Estimates, from a fitted model

ML-estimated formation enthalpy [eV/at.]
ThCu3: -0.19
U2TiH4O10: -2.47
Y2.99Th0.01Fe5O12: -2.59
ThB2Pt2: -0.81
UCuO4: -2.48
Y2.8Th0.2Fe5O12: -2.60
UB5: -0.51
Zr21NpBiP12: -1.24